Within ML-DFT (r2SCAN), crystalline CrNb on amorphous Al2O3 (remark: a learned potential made the glass; this method failed a lab check) is found to have an EWF of 3.89 eV. The dilute limit of Sc doping in Ti (titanium) (P6_3/mmc) was studied in ML-DFT (r2SCAN), where its solution energy relative to the elemental solute equals 0.44 eV.